Estimates, from a fitted model

# ML-estimated atomic volume [Å³]; ML-estimated Debye temperature [K]; ML-estimated incompressibility [GPa]; ML-estimated hardness [GPa]; ML-estimated enthalpy of formation from the elements [eV/atom]
Na0.35Ca0.09Al1.65Si2.91O8 | 12.5 660 100 11 -3.2
H9PdAu2C5N3 | 11.8 200 15 1.8 0.05
Mo0.92Cr0.08NiSb | 16.7 320 150 6.7 -0.16
Ga2Hg3Cl8 | 28 130 14 0.71 -1.1
Hg2Nb2SF16 | 15.8 180 19 1.5 -2.5
AuBa18S2F15 | 28 190 40 1.8 -2.9
CsGe3HO7 | 14.1 350 57 5.4 -1.9
GaK18CSe2N3O14 [P31m] | 20 250 28 1.2 -1.5
Al0.9Ge0.1 | 16.8 400 76 2.1 -0.05
BaLi2SiS4 | 22 310 45 2.9 -1.6
GaTi2PO8 | 11.8 540 130 9 -2.8
Fe2Ca3K2F14 | 14.8 380 50 2.4 -3.4
Sr3GeI2 | 38 190 25 1.4 -1.4
Hg9Cu4Er4K2 | 23 160 54 1.9 -0.35
Nd2TlAg4SbTe7 | 29 160 41 1.4 -0.68
RbNi2S2 | 19.7 230 40 2.0 -0.74